Surrogate-model predictions for possibly hypothetical materials (not first-principles results).

orthorhombic strontium tin arsenide Sr₅Sn₂As₆ (space group Pbam, No. 55), Sn_Sr, defect formation energy minimized over growth conditions by ML-r²SCAN+rVV10 with HSE06 band edges (remark: further charges may be stable) → defect formation enthalpy with the Fermi energy at midgap 0.84 eV
cubic ordered Hg₀.₂₅Cd₀.₇₅Te (space group P4̄3m, No. 215), V_Cd, defect formation energy minimized over growth conditions by ML-r²SCAN with HSE06 band edges (remark: further charges may be stable) → defect formation enthalpy with the Fermi energy at midgap 1.17 eV
orthorhombic GaOCl (space group Pca2₁, No. 29), P_O by an ML model of the study of a defect (r²SCAN+rVV10, against HSE06's band edges) (remark: further charges may be stable) → defect formation energy (DFE) with E_F at the center of the band gap, under defect-favoring growth conditions 2.52 eV
triclinic zinc vanadium sulfide Zn₄VS₅ (space group P1, No. 1), Vac_S, defect formation energy minimized over growth conditions by ML-r²SCAN with HSE06 band edges (remark: further charges may be stable) → defect formation enthalpy with the Fermi energy at midgap 2.27 eV
orthorhombic actinium tungsten oxide Ac₂W₃O₁₂ (space group Pbcn, No. 60), Acᵢ, defect formation energy minimized over growth conditions by ML-r²SCAN with HSE06 band edges (remark: further charges may be stable) → defect formation enthalpy with the Fermi energy at midgap 1.45 eV
Hf3TiSi4O16 (space group P-4m2), interstitial O, in the growth that favours it most by ML-r²SCAN with HSE06 band edges (remark: further charges may be stable) → defect formation enthalpy with the Fermi energy at midgap 3.63 eV
cubic nickel niobium telluride Ni₃NbTe₄ (space group P4̄3m, No. 215), Nbᵢ, defect formation energy minimized over growth conditions by ML-r²SCAN+rVV10 with HSE06 band edges (remark: further charges may be stable) → defect formation enthalpy with the Fermi energy at midgap 2.23 eV
orthorhombic ordered Mg₀.₂₅Zn₀.₇₅O (space group Pmn2₁, No. 31), F_O, defect formation energy minimized over growth conditions by ML-r²SCAN with HSE06 band edges (remark: further charges may be stable) → defect formation enthalpy with the Fermi energy at midgap -0.33 eV
trigonal SrCu₂GeS₄ (space group P3₂21, No. 154), Hᵢ, defect formation energy minimized over growth conditions by ML-r²SCAN with HSE06 band edges (remark: further charges may be stable) → defect formation enthalpy with the Fermi energy at midgap 1.75 eV
orthorhombic lead oxide PbO (space group Pbcm, No. 57), Fe_Pb by an ML model of the study of a defect (r²SCAN+rVV10, against HSE06's band edges, with one trapped carrier's self-interaction removed) (remark: further charges may be stable) → defect formation energy (DFE) with E_F at the center of the band gap, under defect-favoring growth conditions 1.02 eV
tetragonal AgIn₃P₂Se₂ (space group P4̄m2, No. 115), Ga_P, defect formation energy minimized over growth conditions by ML-r²SCAN+rVV10 with HSE06 band edges (remark: further charges may be stable) → defect formation enthalpy with the Fermi energy at midgap 1.99 eV
PtSi3As2 (space group P1), Te on As's site, in the growth that favours it most by ML-r²SCAN with HSE06 band edges (remark: further charges may be stable) → defect formation enthalpy with the Fermi energy at midgap 0.74 eV
trigonal ordered Sr₀.₅Ca₂.₅Bi₂ (space group P3̄m1, No. 164), Caᵢ, defect formation energy minimized over growth conditions by ML-r²SCAN+rVV10 with HSE06 band edges (remark: further charges may be stable) → defect formation enthalpy with the Fermi energy at midgap 0.69 eV
Cu2SiS3 (space group Cc), As on Si's site, in the growth that favours it most by ML-r²SCAN with HSE06 band edges (remark: further charges may be stable) → defect formation enthalpy with the Fermi energy at midgap 1.82 eV
AgFeCr4Se8 (space group F-43m), Se vacancy, in the growth that favours it most by ML-r²SCAN+rVV10 with HSE06 band edges (remark: further charges may be stable) → defect formation enthalpy with the Fermi energy at midgap 1.94 eV
cubic actinium scandium oxide AcSc₃O₆ (space group Ia3̄, No. 206), Mg_Sc by an ML model of the study of a defect (r²SCAN, against HSE06's band edges) (remark: further charges may be stable) → defect formation energy (DFE) with E_F at the center of the band gap, under defect-favoring growth conditions 0.07 eV
cubic plutonium cobalt antimonide PuCoSb (space group F4̄3m, No. 216), V_Sb, defect formation energy minimized over growth conditions by ML-r²SCAN+rVV10 with HSE06 band edges (remark: further charges may be stable) → defect formation enthalpy with the Fermi energy at midgap 2.89 eV
monoclinic lead sulfide PbS₂ (space group C2/c, No. 15), Pb_S by an ML model of the study of a defect (r²SCAN+rVV10, against HSE06's band edges) (remark: further charges may be stable) → defect formation energy (DFE) with E_F at the center of the band gap, under defect-favoring growth conditions 1.54 eV
orthorhombic cesium dysprosium zinc sulfide CsDyZnS₃ (space group Cmcm, No. 63), O_S by an ML model of the study of a defect (r²SCAN, against HSE06's band edges, with one trapped carrier's self-interaction removed) (remark: further charges may be stable) → defect formation energy (DFE) with E_F at the center of the band gap, under defect-favoring growth conditions 0.86 eV
RhAl3O6 (space group P-1), Rh on Al's site, in the growth that favours it most by ML-r²SCAN with HSE06 band edges (remark: further charges may be stable) → defect formation enthalpy with the Fermi energy at midgap 0.47 eV
cubic ordered Ba₀.₂₅Sr₀.₇₅O (space group Pm3̄m, No. 221), Rb_Sr by an ML model of the study of a defect (r²SCAN, against HSE06's band edges, with one trapped carrier's self-interaction removed) (remark: further charges may be stable) → defect formation energy (DFE) with E_F at the center of the band gap, under defect-favoring growth conditions -0.70 eV
rhombohedral indium selenide InSe (space group R3m, No. 160), F_Se, defect formation energy minimized over growth conditions by ML-r²SCAN+rVV10 with HSE06 band edges (remark: further charges may be stable) → defect formation enthalpy with the Fermi energy at midgap 1.11 eV
Sr2MgO2Cl2 (space group I4/mmm), interstitial H by an ML model of the study of a defect (r²SCAN, against HSE06's band edges, with one trapped carrier's self-interaction removed) (remark: further charges may be stable) → defect formation energy (DFE) with E_F at the center of the band gap, under defect-favoring growth conditions 1.35 eV
rhombohedral Ga₃O₃(PO₄) (space group R3m, No. 160), Co_Ga, defect formation energy minimized over growth conditions by ML-r²SCAN with HSE06 band edges (remark: further charges may be stable) → defect formation enthalpy with the Fermi energy at midgap 0.65 eV